Output of a DFT surrogate for known or invented materials.

We ran ML-r²SCAN with HSE06 band edges on the Mg_Al defect in rhombohedral ZnAlAsSe in R3m (in the growth that favours it most) (remark: further charges may be stable) and found that its defect formation energy with E_F halfway between the VBM and CBM is 0.8 eV.